Learned estimates of DFT results for known or invented materials (not simulated directly)

According to ML-r2SCAN, crystalline ZrC/amorphous ZrO2, interfacial oxygen 2 nm⁻² (remark: a learned potential made the glass) has a unrelaxed work of separation of 4.1 J/m². At the ML-r²SCAN+rVV10 level, Pt(111)/MoSi-terminated Mo3Si(001) (A15 type) (remark: this method failed a lab check) shows a work of separation of 4.7 J/m². According to ML-r²SCAN+rVV10 with HSE06 band edges, P63/mmc MoSe2(0001) on P3121 AlAsO4(0001) has a valence offset (film less substrate) of 3.4 eV. At the ML-r2SCAN level, AgIn(SeO4)2 [C2/m, no. 12] shows a shear modulus of 20 GPa. At the ML-RPBE level, the (001) facet of MgGeP2 (magnesium germanium diphosphide) [I-42d, no. 122] shows an adsorption energy of Cl by RPBE of -0.9 eV. According to ML-r2SCAN, Sc3HfCu2 [P4/mmm, no. 123] has a plasma frequency of 3.6 eV. According to ML-r2SCAN, a neutral nitrogen-site vacancy in CuBeGePN4 [I-4, no. 82] (N-rich growth conditions) has a formation energy of 2.9 eV. At the ML model of a learned potential level, non-crystalline Si0.53Ta0.29Al0.18OxNy (N/(N+O) = 0.38) shows a density of 4.5 g/cm³.